Surrogate-model predictions

Q: What does ML-predicted HSE06 give for the K_Zn-V_O pair in wurtzite ZnO?
A: The pair binding energy (K_Zn(-1) + v_O(0) → K_Zn–v_O(-1)) is 0.76 eV.